Estimates, from a fitted model

# ML-estimated lattice constant c [ångströms]
Ge1 Tm1 Zr1 [P4/nmm] 8.28
Br3 Mg1 Rb1 [P6₃/mmc] 6.75
Sm0.1Ho0.9VO4 [I41/amd] 6.30
HoPtGe [I4/mmm] 5.77
LuFe₁.₃Si₂Ni₀.₇ [I4/mmm] 11.13
Zr4GaH3 [P63/mmc] 8.06
Rb₂V₀.₀₅Ge₃.₉₅O₉ [P3̄c1] 9.08
Ga1 Lu1 O4 Zn1 [R3̄m] 26.84
BaAg₀.₉₇Cu₀.₀₃Bi [P6₃/mmc] 9.88
Mn₂.₆₉Fe₀.₃₁Sn [P6₃/mmc] 5.57
Al1 La2 Mg1 O6 [R3̄c] 14.65
YMo2Si2C [P4/mmm] 5.71
Fe1 N1 Sn1 [P6̄2m] 5.80
P2 Sr1 Zr1 [P4/nmm] 16.62
Cu1 Sb3 Y2 [P4̄m2] 7.61
Ca1 Se4 Tl6 [P6₃mc] 10.97